formula & space group & functional & upper limit of the phonon spectrum [cm⁻¹] \\
\hline
LuBiCd2O6 & R-3, no. 148 & ML-r²SCAN & 642 \\
Mg2TiF5 & Pnma, no. 62 & ML-r2SCAN+U & 578 \\
NaCdPbF5 & P21/m & ML-r²SCAN & 441 \\
Hf3Ti2Ga3 & P6_3/mcm, no. 193 & ML-r²SCAN & 285 \\
Ca2NbN3 & R-3c & ML-r²SCAN & 777 \\
VP2S6 & P1, no. 1 & ML-r2SCAN+rVV10 & 610 \\
TaMoO4 & Cmmm, no. 65 & ML-r2SCAN+U & 817 \\
KNaTmF5 & P2_1/c, no. 14 & ML-r²SCAN & 495 \\
Gd2CaPtO6 & P21/c & ML-r²SCAN & 663 \\
Zr6Ni6C & Fd-3m & ML-r²SCAN & 543 \\
Sr2Ca2U4Se7O7 & P-1, no. 2 & ML-r2SCAN+U & 670 \\
LaBr2F & R3m, no. 160 & ML-r2SCAN+rVV10 & 378 \\
LuNiMo3O8 & Pmc2_1, no. 26 & ML-r2SCAN+U & 754 \\
Sr6Nd2EuV3O18 & C2/c, no. 15 & ML-r²SCAN & 891 \\
cadmium tin nitride (CdSnN2) & R-3m, no. 166 & ML-r²SCAN & 618 \\
Y6Al2SiS14 & P3 & ML-r²SCAN & 555 \\
Rb4VO4(OH) & Pnma, no. 62 & ML-r²SCAN & 3434 \\
Sr3BPSe7 & Pnma, no. 62 & ML-r2SCAN+rVV10 & 740 \\
Cu2MnHfTe4 & I-42m & ML-r²SCAN & 209 \\
LaYCo2Te2O12 & C2/c, no. 15 & ML-r2SCAN+U & 750 \\
K4BaSi3O9 & Ama2, no. 40 & ML-r²SCAN & 1068 \\
SrCaMg4GaAs4N & Amm2, no. 38 & ML-r²SCAN & 585 \\
Zn3MgScSe4 & C2, no. 5 & ML-r²SCAN & 319 \\
ScF3 & Cmcm & ML-r²SCAN & 652 \\